According to ML-r2SCAN meta-GGA, tetragonal Cu6NbVS8 in P-4m2, No. 115 has a below-gap reflectance of 0.187.